RbLi₂Ge₂Cl₇ in Imm2, orthorhombic; ML-r2SCAN+rVV10; electron effective mass m* 0.52 m_0
LiAc₃Pd₄Pb₂O₂ in P1, triclinic, neutral Ac vacancy (VAc), Ac-rich limit; ML-r2SCAN; E_form 5.01 eV
bcc Mo(110)/hexagonal TiB₂(0001) stack; ML-r2SCAN+rVV10 (remark: this method failed a lab check); work per unit area to separate the interface into two free surfaces 6.27 J m-2
C₁₆H₁₉BrN₂O₂ in P2₁, monoclinic; ML-HSE06; high-frequency dielectric constant ε∞ 2.74
Sr2LaSi2Hg3Ge in I4/mmm; ML-r2SCAN; shear modulus G 33.1 GPa
Ti₂Ir₂BiAs (titanium iridium bismuth arsenide) in Pm, monoclinic, O dopant on an As site (OAs); ML-r2SCAN with HSE06 band edges (remark: further charges may be stable); E(0/-) - E_VBM 0.29 eV
Mg₃TaAl₄V₂Ir₆ in R3̄m, rhombohedral; ML-r2SCAN; shear modulus G 92 GPa
Ba2SrMgTa2O9 in P-3m1; ML-r2SCAN; predicted bandgap 3.95 eV
La₃Ir₃O₁₁ (lanthanum iridium oxide) in Pn3̄, cubic, neutral O vacancy (VO), O-rich limit; ML-r2SCAN; E_form 2.97 eV
Ba₁₂CaCoGe₆O₉ in Amm2, orthorhombic; ML-r2SCAN; shear modulus G 26.9 GPa
KNi₂CoO₄ (potassium nickel cobalt oxide) in Cmmm, orthorhombic; ML-r2SCAN+U; predicted bandgap 2.65 eV
SnO₂-In₂O₃-WO₃ glass (24.2 mol% In₂O₃ and 21.1 mol% WO₃, balance SnO₂); ML-r2SCAN+rVV10 (remark: a learned potential made the glass); ρ 6.78 g/cm³
KNa₂TlGeTeSe₇ in Cm, monoclinic, (0 1 0) surface; ML-r2SCAN+rVV10; surface energy per unit area 0.33 J m-2
intermetallic Mg₁₅ZnGa₃Cu₂ in I4/mmm, tetragonal; ML-r2SCAN; heat of formation -0.06 eV per atom
NaLu₂CuTe₃Se in P1̄, triclinic; ML-r2SCAN+rVV10; predicted bandgap 0.94 eV
Fm-3m VH2(111) on R32 Ni3Se2(01-12); ML-r2SCAN+rVV10 (remark: this method failed a lab check); work per unit area to separate the interface into two free surfaces 1.34 J m-2
AgH₁₇C₁₃SBr₂N₁₂ in P1̄, triclinic; ML-r2SCAN+rVV10; shear modulus G 5.5 GPa
InₓGa₁₋ₓAs (x = 0.4375)/In₀.₅₆₂₅Al₀.₃₁₂₅Ga₀.₁₂₅As heterojunction on a (110) GaAs substrate; ML-HSE06+SOC (remark: this method failed a lab check); conduction band lineup (In₀.₅₆₂₅Al₀.₃₁₂₅Ga₀.₁₂₅As measured from In₀.₄₃₇₅Ga₀.₅₆₂₅As) 0.18 eV
β-Al0.25In0.5Ga1.25O3/β-Al0.75In0.5Ga0.75O3 on β-Ga2O3(001); an ML model of a dielectric-dependent hybrid+SOC (remark: this method failed a lab check); conduction band lineup (β-Al₀.₇₅In₀.₅Ga₀.₇₅O₃ measured from β-Al₀.₂₅In₀.₅Ga₁.₂₅O₃) 0.24 eV
KBaAl₂B₃O₉ in Pbcm, orthorhombic; ML-r2SCAN (remark: without LO-TO splitting); maximum zone-center phonon frequency (no LO-TO splitting) 1437 cm-1
Si₄₁Zr₃₆H₂₃ glass (mass density 2.169 g cm⁻³); ML-r2SCAN+rVV10 (remark: a learned potential made the glass); energy of formation from the elements -0.37 eV per atom
Cs₂Se₃ (cesium selenide) in I4̄2d, tetragonal, N dopant on a Se site (NSe), in the growth regime where the defect forms most readily; ML-r2SCAN+rVV10 with HSE06 band edges (remark: further charges may be stable); E_form (EF at midgap) 3.52 eV
AlP/In0.25Al0.75As0.375Sb0.625 on GaSb(001); ML-HSE06+SOC (remark: this method failed a lab check); conduction band lineup (In₀.₂₅Al₀.₇₅As₀.₃₇₅Sb₀.₆₂₅ measured from AlP) 0.86 eV
Ca3Mn3CdO10 in I4/mmm; ML-r2SCAN; heat of formation -2.39 eV per atom